Ga0.1875Al0.8125Sb/Cd0.4375Mg0.5625S0.25Se0.75 interface on a (001) GaSb substrate; ML-HSE06 + SOC (remark: this method failed a lab check); VBO (Al0.8125Ga0.1875Sb − Cd0.4375Mg0.5625S0.25Se0.75) 1.76 eV
Ga0.875In0.125As/Al0.4375In0.5625As interface on a (001) AlAs substrate; ML-HSE06 + SOC (remark: this method failed a lab check); VBO (In0.125Ga0.875As − In0.5625Al0.4375As) 0.10 eV